| Crystal | Theory | Remark | Result |
|---|---|---|---|
| NaSbO3/LaScxLu1−xO3 (x = 0.25) heterostructure (substrate: La0.5Y0.5ScO3(001)) | an ML model of a dielectric-dependent hybrid + spin-orbit coupling | this method failed a lab check | electron barrier from NaSbO3 into LaSc0.25Lu0.75O3 3.95 eV |
| SrZrO3/BaxPb1−xTiO3 (x = 0.5) heterostructure (substrate: LaGaO3(001)) | an ML model of a dielectric-dependent hybrid + spin-orbit coupling | this method failed a lab check | electron barrier from SrZrO3 into Ba0.5Pb0.5TiO3 -1.94 eV |
| KNbxSb1−xO3 (x = 0.75)/KTaO3 heterostructure (substrate: SrTiO3(001)) | an ML model of a dielectric-dependent hybrid + spin-orbit coupling | this method failed a lab check | electron barrier from KNb0.75Sb0.25O3 into KTaO3 0.58 eV |
| β-(AlxGa1−x)2O3 (x = 0.25)/β-Al1.25In0.5Ga0.25O3 heterostructure (substrate: β-Al0.5In0.5GaO3(010)) | an ML model of a dielectric-dependent hybrid + spin-orbit coupling | this method failed a lab check | electron barrier from β-Al0.5Ga1.5O3 into β-Al1.25In0.5Ga0.25O3 0.04 eV |
| KTaxNb1−xO3 (x = 0.5)/BaxSr1−xZrO3 (x = 0.5) heterostructure (substrate: SrTiO3(001)) | an ML model of a dielectric-dependent hybrid + spin-orbit coupling | this method failed a lab check | electron barrier from KTa0.5Nb0.5O3 into Ba0.5Sr0.5ZrO3 2.00 eV |
| LaAlxIn1−xO3 (x = 0.25)/NaxAg1−xSbO3 (x = 0.5) heterostructure (substrate: SrGeO3(001)) | an ML model of a dielectric-dependent hybrid + spin-orbit coupling | this method failed a lab check | electron barrier from LaAl0.25In0.75O3 into Na0.5Ag0.5SbO3 -3.38 eV |
| Ca0.5Pb0.5Zr0.5Hf0.5O3/SrHfO3 on Ba0.5Pb0.5TiO3(001) | an ML model of a dielectric-dependent hybrid + spin-orbit coupling | this method failed a lab check | electron barrier from Ca0.5Pb0.5Zr0.5Hf0.5O3 into SrHfO3 0.39 eV |
| NaTaxNb1−xO3 (x = 0.25)/LaAlxSc1−xO3 (x = 0.5) heterostructure (substrate: SrTiO3(001)) | an ML model of a dielectric-dependent hybrid + spin-orbit coupling | this method failed a lab check | electron barrier from NaTa0.25Nb0.75O3 into LaAl0.5Sc0.5O3 2.90 eV |